Estimated by a model fitted to DFT

- β-Si<sub>3</sub>N<sub>4</sub>, Ge–Mn defect pair (Ge<sub>Si</sub>–Mn<sub>Si</sub>): estimated HSE E<sub>bind</sub> for Fermi energy at mid-gap (positive means attraction) 0.03 eV
- monoclinic ZrO<sub>2</sub>, Cl–C defect pair (Cl<sub>O</sub>–C<sub>i</sub>): estimated HSE E<sub>bind</sub> for Cl<sub>O</sub><sup>•</sup> + C<sub>i</sub><sup>••••</sup> -> (Cl<sub>O</sub>-C<sub>i</sub>)<sup>•••••</sup> (positive means attraction) -0.32 eV
- monoclinic HfO<sub>2</sub>, migration of the Al interstitial, charge state -1: ML-predicted HSE migration barrier 2.26 eV
- diamond cubic Si (Fd-3m), interstitial Cu next to interstitial Ni: surrogate HSE (remark: shallow levels aren't counted) donor ionization energy (+1/0) 0.17 eV
- w-AlN, Mn–Ti defect pair (Mn<sub>Al</sub>–Ti<sub>Al</sub>): ML-estimated HSE (remark: shallow levels aren't counted) acceptor ionization energy (0/−1) 4.03 eV
- 4H-SiC, Ba–P defect pair (Ba<sub>C</sub>–P<sub>Si</sub>): ML-predicted HSE (remark: shallow levels aren't counted) (+2/+1) level relative to the valence band maximum 0.61 eV
- tetragonal rutile SnO<sub>2</sub>, F–La defect pair (F<sub>O</sub>–La<sub>Sn</sub>): ML-estimated HSE E<sub>bind</sub> for F<sub>O</sub><sup>•</sup> + La<sub>Sn</sub><sup>•</sup> -> (F<sub>O</sub>-La<sub>Sn</sub>)<sup>••</sup> (positive means attraction) 0.37 eV
- c-In<sub>2</sub>O<sub>3</sub>, Ca–Zn defect pair (Ca<sub>In</sub>–Zn<sub>In</sub>): ML-predicted HSE E<sub>bind</sub> for Ca<sub>In</sub>′ + Zn<sub>In</sub><sup>×</sup> -> (Ca<sub>In</sub>-Zn<sub>In</sub>)′ (positive means attraction) 0.36 eV
- ZrSiO<sub>4</sub> (No. 141), Ga–La defect pair (Ga<sub>Zr</sub>–La<sub>Zr</sub>): surrogate HSE (remark: shallow levels aren't counted) (+1/0) level relative to the valence band maximum 0.22 eV
- α-Al<sub>2</sub>O<sub>3</sub>, Li–N defect pair (Li<sub>Al</sub>–N<sub>O</sub>): estimated HSE (remark: shallow levels aren't counted) (−1/−2) level relative to the valence band maximum 2.58 eV
- HfZrO4 (Pc), B on Zr's site next to interstitial H, an ordered alloy: ML-HSE (remark: shallow levels aren't counted) donor ionization energy (+1/0) 4.79 eV
- zinc blende GaAs, Li–vacancy pair moving on the Ga sublattice, charge state -5: ML-estimated HSE migration barrier 1.79 eV